Estimates from a network trained on simulations for real and hypothetical materials

We ran ML-r2SCAN on Sr2Mg4In3Zn (P-4m2) and found that its imaginary part of the dielectric constant due to interband transitions at 1.25 eV is 15.

We ran ML-r2SCAN on La3Pt2Ge4 (C2/m) and found that its imaginary part of the dielectric constant due to interband transitions at 1.25 eV is 23.

When Ca3Pd12Bi (P4/mmm) is calculated with ML-r2SCAN, the imaginary part of the dielectric constant due to interband transitions at 1.25 eV is 27.

When CoW2Ge6 (I4/mmm) is calculated with ML-r2SCAN, the imaginary part of the dielectric constant due to interband transitions at 1.25 eV is 25.

When Ta6Mo5La (Immm) is calculated with ML-r2SCAN, the imaginary part of the dielectric constant due to interband transitions at 1.25 eV is 38.

When Zr2PtGa8 (P4/mmm) is calculated with ML-r2SCAN, the imaginary part of the dielectric constant due to interband transitions at 1.25 eV is 32.

We ran ML-r2SCAN on Sc2In (P63/mmc) and found that its imaginary part of the dielectric constant due to interband transitions at 1.25 eV is 27.

We ran ML-r2SCAN+rVV10 on LiAuPd2Te4 (Pma2) and found that its imaginary part of the dielectric constant due to interband transitions at 1.25 eV is 23.

We ran ML-r2SCAN on Y8PIn2 (C2/m) and found that its imaginary part of the dielectric constant due to interband transitions at 1.25 eV is 26.

When La2HoSi3Au3 (Cmce) is calculated with ML-r2SCAN, the imaginary part of the dielectric constant due to interband transitions at 1.25 eV is 21.

When Y15Sc5Sn12P4 (Cm) is calculated with ML-r2SCAN, the imaginary part of the dielectric constant due to interband transitions at 1.25 eV is 19.

We ran ML-r2SCAN on Ti2Pd9In (P4/mmm) and found that its imaginary part of the dielectric constant due to interband transitions at 1.25 eV is 45.